The numbers that follow are not calculations or measurements: all are machine-learned estimates of what the specified method would give. Some random noise has been added.

The predicted binding energy (drop in energy from two distant neutral defects to one neutral pair) for the first-neighbour pair formed by the Si vacancy and one Pd atom in an interstitial position in Si3N4 (P63/m), using ML-HSE06, is about 7.11 eV.
For the defect-pair binding energy (all species neutral, positive for attraction) of a complex of the Mg-on-La substitution and Se occupying one O site at nearest-neighbour separation in LaAlO3, ML-HSE06 yields about 2.47 eV.
Applied to a complex of an interstitial Sc atom and the Ge-on-Zr substitution at nearest-neighbour separation in monoclinic ZrO2, ML-HSE06 gives the neutral-state binding energy as 2.9 eV.
The ML-HSE06 number for the defect-defect binding energy of a single Ru interstitial as a nearest neighbour of a single Br atom replacing O in polar orthorhombic HfO2 (remark: all defects neutral) is about -0.6 eV.
The pair binding strength (energy by which the neutral pair lies below its separate neutral constituents) for the H interstitial and an extra Fe atom between lattice sites on neighbouring sites in ZrSiO4, according to ML-HSE06, is 0.9 eV.
